Estimates, from a fitted model

For each compound: ML-estimated band-gap energy [electronvolts]; ML-estimated enthalpy of formation from the elements [eV per atom]
LiMg0.8Zn0.2As = 1.5, -0.80
Sr5ZnGa6S15 = 3.5, -1.5
Cd3AsS4Br = 2.5, -0.61
K2SrNb2O7 = 3.4, -2.9
AgSbCoSe3 = 0.8, -0.28
FeGaNb2O8 = 2.3, -2.5
Ge2In2S2Se3 = 1.5, -0.50
BaGe2Y2O8 = 5.0, -3.0
Mn0.94Zn0.06SnN2 = 1.5, -0.24
Ho4Se3O4 = 1.9, -3.1
LiCdF3 = 6.8, -2.7
Fe3NO4F = 2.1, -1.5
K0.97Ag0.03YS2 = 3.9, -2.2
Ba3Sn0.8Bi2.2Se8 = 0.77, -1.2
ScCuP2Se6 = 1.5, -0.64
SnCdAs1.8N0.2 = 0.25, -0.10
Mg0.96Zn0.04O = 7.4, -3.1
W2BaK2O8 = 4.8, -2.5
Si2H6Se0.9S0.1 = 4.7, -0.08
Sr3Ge6Cl0.5N1.5O12 = 4.5, -2.2
DySeS [Pnma] = 1.4, -1.9
MgBrI = 5.3, -1.5
Bi2BrHO2 = 2.3, -1.0
CsGa0.17Mo1.83O6 = 3.0, -2.1
In0.9La0.1N = 1.3, -0.24
La0.96Tm0.02Fe0.98O3 [Pnma, no. 62] = 2.1, -2.9
AlO11Ru3Sr2 = 0.48, -2.0
CuRb4Br6 = 2.0, -1.6
Cd4Rb10Ge4S17 = 3.1, -1.1
Y2W2.94V0.06O12 = 3.9, -2.8
LiVZn0.06Cu0.94O4 = 2.2, -2.0
Co(SrSb)3 = 0.40, -0.9